Crystal	Method	Remark	Conduction band offset (CBO, the insulator relative to the semiconductor) [eV]
amorphous Hf0.8Y0.2O1.63N0.18 on Si	ML-r2SCAN with hybrid band edges	a learned potential made the glass; this method failed a lab check	1.42
Zr0.4Ti0.6O2/4H-SiC stack	ML-r2SCAN with hybrid band edges	a learned potential made the glass; this method failed a lab check	-0.26
amorphous P0.8Y0.2O2.3 on Si3Ge	ML-r2SCAN with hybrid band edges	a learned potential made the glass; this method failed a lab check	3.93
Si0.9Sc0.1O1.95/Ge stack	ML-r2SCAN with hybrid band edges	a learned potential made the glass; this method failed a lab check	4.41
Ti0.6Ba0.4O1.6/4H-SiC stack	ML-r2SCAN with hybrid band edges	a learned potential made the glass; this method failed a lab check	0.16
amorphous ZrO2 on SiGe3	ML-r2SCAN with hybrid band edges	a learned potential made the glass; this method failed a lab check	1.76
Sm0.8Zn0.2O1.4/4H-SiC stack	ML-r2SCAN with hybrid band edges	a learned potential made the glass; this method failed a lab check; 4f levels left out	-0.48
amorphous P0.8La0.2O2.3 on 3C-SiC	ML-r2SCAN with hybrid band edges	a learned potential made the glass; this method failed a lab check	4.15